Estimated by a model fitted to DFT

{"compound": "Fd-3m Ti2C(110) on I41md NbAs(001)", "method": "ML-r2SCAN+rVV10", "ideal work of separation [J/m2]": 3.74}
{"compound": "Pnma LaRhO3(001) on Fm-3m Rb2S(110)", "method": "ML-r2SCAN+rVV10", "ideal work of separation [J/m2]": 1}
{"compound": "Fd-3m LaRh2 (111) grown on P-3m1 PtTe2 (0001)", "method": "ML-r2SCAN+rVV10", "ideal work of separation [J/m2]": 1.77}
{"compound": "Hf (0001) in contact with Ni2B (101)", "method": "ML-r2SCAN+rVV10", "remark": "this method has passed no lab check, and failed one on pairs that react", "ideal work of separation [J/m2]": 4.9}
{"compound": "P6_3/mmc Cd (10-10) grown on R-3m RbYS2 (11-20)", "method": "ML-r2SCAN+rVV10", "remark": "this method failed a lab check: work of separation", "ideal work of separation [J/m2]": 0.55}
{"compound": "Cmcm FeAl6(100) on P-4m2 CdZnTe2(100) [zincblende (110)]", "method": "ML-r2SCAN+rVV10", "remark": "this method failed a lab check: work of separation", "ideal work of separation [J/m2]": 0.91}
{"compound": "P6_3/mmc PdTe (0001) grown on Pm-3m LaPd3 (100)", "method": "ML-r2SCAN+rVV10", "ideal work of separation [J/m2]": 2.54}
{"compound": "Pm-3n Mo3Si(111) on I4/mmm MoSi2(110)", "method": "ML-r2SCAN+rVV10", "ideal work of separation [J/m2]": 4.09}
{"compound": "P2_1/m Pt6Si5 (001) grown on Pm-3m MgAg (110)", "method": "ML-r2SCAN+rVV10", "ideal work of separation [J/m2]": 2.66}
{"compound": "Pm-3n Nb3Pt (100) grown on Pm-3m TmAu (100)", "method": "ML-r2SCAN+rVV10", "ideal work of separation [J/m2]": 3.77}
{"compound": "I4/mmm Pt2Si(112) on P6/mmm LaCu2(10-10)", "method": "ML-r2SCAN+rVV10", "ideal work of separation [J/m2]": 3.11}
{"compound": "Cmcm ZrGe2 (010) grown on F-43m GaP (110)", "method": "ML-r2SCAN+rVV10", "remark": "this method failed a lab check: work of separation", "ideal work of separation [J/m2]": 1.86}
{"compound": "P4_2/nmc ZrO2 (100) grown on C2/m SrBi2O4 (100)", "method": "ML-r2SCAN+rVV10", "ideal work of separation [J/m2]": 0.88}
{"compound": "P4/nmm WO3(001) on Pm-3m SrTiO3(100)", "method": "ML-r2SCAN+rVV10", "ideal work of separation [J/m2]": 0.54}
{"compound": "Fm-3m InTe (111) grown on Cmcm NbB (001)", "method": "ML-r2SCAN+rVV10", "ideal work of separation [J/m2]": 1.72}
{"compound": "Cmce Ba5Sb4 (100) grown on C2/m CuNbO3 (110)", "method": "ML-r2SCAN+rVV10", "ideal work of separation [J/m2]": 1.39}